Formula  Symmetry  Theory  Atomisation energy per atom [eV atom⁻¹]
orthorhombic Sc6Cu5  Cmmm  ML-r2SCAN  4.2
monoclinic Be2InCu6Ni2Te10  P21  ML-r2SCAN+rVV10  3.5
tetragonal Zr4CuMg  P4/mcc  ML-r2SCAN  4.7
monoclinic AlZn7Os4  C2/m  ML-r2SCAN  3.9
Ca3Y2Hf2SiO12  I41/acd  ML-r2SCAN  6.9
tetragonal Co4Si  I4/m  ML-r2SCAN  4.8
trigonal Sr6Ti2Ge3CO4  P-3m1  ML-r2SCAN  5.0
cubic V2Ag3Po2Mo  I4132  ML-r2SCAN  3.4
hexagonal MgTi4GeN4  P63/mmc  ML-r2SCAN  5.9
rhombohedral Mg5In  R32  ML-r2SCAN  1.9
trigonal LaScPd2Sb2  P-3m1  ML-r2SCAN  4.7
tetragonal K4TiNi28Sb7  P42/m  ML-r2SCAN  4.0